## RhSbLa2 (space group P21/m)
ML-r2SCAN+rVV10 results
magnetic moment: 0.000 μB/atom

## Sr2MgGe3Se6 (space group P-6m2)
ML-r2SCAN+rVV10 results
magnetic moment: 0.000 μB/atom

## Ca7FeO8 (space group R-3)
ML-r2SCAN+U results
magnetic moment: 0.026 μB/atom

## Ni2IrGa (space group Fm-3m)
ML-r2SCAN+rVV10 results
magnetic moment: 0.352 μB/atom

## Sm2Hf2O7 (space group Pmna)
ML-HSE results
remark: 4f moments left out
magnetic moment: 0.000 μB/atom

## Lu2ScAg6Sb3O15 (space group C2/m)
ML-r²SCAN results
magnetic moment: 0.000 μB/atom

## Ba3MnOs2O9 (space group P-3m1)
ML-r2SCAN+U results
magnetic moment: 0.000 μB/atom

## Co2FeHf3(PO4)6 (space group P1)
ML-r2SCAN+U results
magnetic moment: 0.102 μB/atom

## Eu(OH)Cl (space group C2/m)
ML-r²SCAN results
magnetic moment: 1.712 μB/atom

## Ta3(PO4)2 (space group P4332)
ML-r2SCAN+U results
magnetic moment: 0.001 μB/atom

## PdNiBi (space group P63mc)
ML-r²SCAN results
magnetic moment: 0.000 μB/atom

## Li2CaIrF8 (space group Cmmm)
ML-r²SCAN results
magnetic moment: 0.055 μB/atom

## Mg2Ta2O7 (space group C2/m)
ML-HSE results
magnetic moment: 0.000 μB/atom

## SrLa14TcO24 (space group P-1)
ML-r²SCAN results
magnetic moment: 0.062 μB/atom

## MgB2C6 (space group Fmm2)
ML-HSEsol results
magnetic moment: 0.000 μB/atom

## Nb11B18C2 (space group P-6m2)
ML-r²SCAN results
magnetic moment: 0.000 μB/atom